Surrogate-model predictions

Boron hopping between interstitial positions in silica (SiO2) (P3221) (α-quartz, charge state +1) was studied in ML-predicted r2SCAN, where its migration barrier equals 1.58 eV.

A lanthanum-on-germanium substitution neighboring an interstitial hydrogen atom in argutite (germania) was studied in ML-HSE06, where its pairing energy (> 0 is attractive) for (La_Ge–H_i)^{2+} from La_Ge^{+} + H_i^{+} equals 0.31 eV.